Source of all values: a machine-learned model estimating the named method's output, not calculations or measurements. Some random noise has been added.

For a system consisting of a defect pair of zirconium on the scandium site and vanadium at an interstitial site in C-type Sc2O3, the estimated HSE06 association energy (neutral pair from neutral constituents, positive if bound) is 0.2 eV.
According to estimated HSE06, the binding energy (positive if they attract) (between neutral defects) for a P–C defect pair (P_In–Cᵢ) in CuAu-type InGaAs₂ (alloy in an ordered configuration) equals 1.8 eV.
[estimated HSE06] The binding energy (positive means attraction) for neutral defects for Ba on W's site next to interstitial Ru in 2H-WSe2 (P63/mmc) is 1.8 eV.
Based on estimated HSE06, the binding energy (positive if they attract) (between neutral defects) for the (O_S + Te_S) complex in molybdenite (MoS2) (P63/mmc) is estimated at 0.22 eV.
The estimated HSE06 binding energy E_b for neutral pair from neutral constituents (positive = bound) for the vacancy-Cu pair (Va_Mo–Cu_Mo) in 2H-MoS2 (P6_3/mmc) is about 1.5 eV.
For a complex of a cobalt dopant on a zirconium site and a barium dopant on a zirconium site in baddeleyite (zirconia), the binding energy (positive if they attract) (between neutral defects) expected from estimated HSE06 is 0.03 eV.
